amorphous Ni$_{42}$Pt$_{25}$Ba$_{23}$Zr$_{10}$ alloy (at.%)
functional: ML-r2SCAN
remark: a learned potential made the glass
mass density: 9.0 g/cm3

a-Mg$_{8}$Ge$_{21}$Si$_{71}$ (at.%)
functional: ML-r²SCAN+rVV10
remark: a learned potential made the glass
mass density: 3.7 g/cm3

a-Ge$_{10}$Si$_{15}$Sb$_{18}$Te$_{57}$ (at.%)
functional: ML-r²SCAN+rVV10
remark: a learned potential made the glass
mass density: 5.1 g/cm3

amorphous Co$_{44}$Na$_{18}$Fe$_{14}$B$_{24}$ alloy (at.%)
functional: ML-r2SCAN
remark: a learned potential made the glass
mass density: 5.7 g/cm3